Surrogate-model predictions

We ran ML-predicted DFT-HSE06 on Ti substituting for In paired with Re substituting for Zn in InGaZnO4 (P2/m, #10) (atomically ordered alloy) and found that its binding energy E_b (positive means attraction) for (Re_Zn-Ti_In)^{••} formed from Re_Zn^{•} + Ti_In^{•} is -0.18 eV.
When W substituting for Zr paired with La substituting for Zr in monoclinic ZrO2 is calculated with ML-DFT-HSE06 (remark: shallow levels aren't counted), the (+/0) charge transition level above the VBM is 3.17 eV.